To the reader: each result here is what a machine-learned model estimates the named functional would give, not a calculation or measurement. Some random noise has been added.

Q: What is the ML-HSE06 pair binding energy (energy of the isolated neutral defects minus that of the neutral pair) for interstitial Pt adjacent to the B_i defect in 3C-SiC? A: 2.31 eV.
The ML-HSE06 data give the pair binding energy for the nearest-neighbour pair of interstitial N and N occupying one S site in zinc-blende ZnS (remark: all defects neutral) as about 2.9 eV.
The value we adopt for the ML-HSE06 pair binding strength (energy by which the neutral pair lies below its separate neutral constituents) of an added Cu atom on top of the layer and the N-on-Mo substitution on neighbouring sites in monolayer MoTe2 is 3.1 eV.
Note that the ML-HSE06 defect binding energy (pair and separate parts all uncharged, positive means bound) for a pair of adjacent defects in wurtzite AlN comprising Se substituting for N and Pt at a site normally held by Al is 2.46 eV.
Turning to the first-neighbour pair formed by the Ga monovacancy and substitutional Ru on the Ga site in GaN (P63mc), the ML-HSE06 pair stabilization energy (energy saved by combining two neutral defects into a neutral complex) amounts to 1.43 eV.
Based on ML-HSE06, the pair binding energy (energy of the isolated neutral defects minus that of the neutral pair) for Bi substituting for O next to Zr at an interstitial site in rutile SnO2 is estimated at -0.2 eV.
For reference, the ML-HSE06 complex binding energy (sum of the two neutral formation energies minus that of the neutral pair) for the 1NN complex of an extra Ag atom between lattice sites with the Pd_i defect in Al2O3 (R-3c) is about 1.65 eV.
Turning to the Mo interstitial and Br on the O sublattice in adjacent positions in the rutile SnO2 lattice, the ML-HSE06 neutral binding energy (referenced to the two isolated neutral defects, positive if pairing is favoured) amounts to -0.7 eV.
Checked the ML-HSE06 pair dissociation energy (energy needed to split the neutral pair into isolated neutral defects) for the nearest-neighbour configuration of Y on the Si sublattice and the Se-on-O substitution in α-quartz SiO2 and got 1.3 eV.
For a single S vacancy in the first coordination shell of substitutional Cl on the S site in monolayer WS2, ML-HSE06 gives the defect binding energy (pair and separate parts all uncharged, positive means bound) as 0.8 eV.
Checked the ML-HSE06 binding energy (drop in energy from two distant neutral defects to one neutral pair) for the first-neighbour pair formed by an extra H atom between lattice sites and interstitial Cl in cuprite Cu2O and got 2.5 eV.
With ML-HSE06, the binding energy (separated minus paired, all defects neutral) for the 1NN complex of an extra Pt atom between lattice sites with an extra Ti atom between lattice sites in cuprite Cu2O is about 1.6 eV.
Within the ML-HSE06 approximation, the pair binding strength (energy by which the neutral pair lies below its separate neutral constituents) for one H atom in an interstitial position paired with Se at a site normally held by O at nearest-neighbour distance in La2O3 (P-3m1) takes the value about 0.2 eV.
